Machine-learned estimates follow: all values approximate what the named method would give, and none is a calculation or measurement. Some random noise has been added.

Modelling Be on Ga's site next to Li on Ga's site in CuAu-I ordered InGaAs2 (P-4m2, an ordered alloy) with surrogate HSE06, one finds that the binding energy Eb for neutral pair from neutral constituents (energy cost of separating the pair) is 0.36 eV.
Method: surrogate HSE06; property: neutral complex binding energy; structure: a single calcium atom replacing Mo next to one niobium atom adsorbed on the sheet in MoSe2 monolayer; value: 2.19 eV.
For sulfur substituting for Si at the interface of SiGe(001) with an overlayer of Lu (remark: an idealized interface), we find the surrogate r2SCAN best-site segregation energy to be -4.35 eV.
The surrogate r2SCAN number for the dopant segregation energy (best interface site relative to the semiconductor interior, negative if the interface is preferred) of beryllium at a site normally held by Ge at the buried interface of GdSi-covered Ge(001) (remark: an idealized interface) is -1.2 eV.
Modelling a complex of Se-site Te and W-site Mo in 2H-WSe2 with surrogate HSE06, one finds that the pairing energy (neutral pair from neutral constituents, isolated defects minus complex) is 0.1 eV.
Question: For a pair of adjacent defects in WSe2 monolayer comprising the hydrogen adatom and boron on the W sublattice, what is the binding energy (cost of moving the two defects far apart, all species neutral) in surrogate HSE06? Answer: 2.0 eV.
Checked the surrogate r2SCAN+rVV10 separation energy per unit area (after relaxation, impurity kept on the side that minimizes the energy) for the Ta(110)-on-MoN(10-10) interface carrying silicon at a dose of 1.2e15 cm^-2 (remark: this method has passed no lab check, and failed one on pairs that react) and got 2.41 J m⁻².
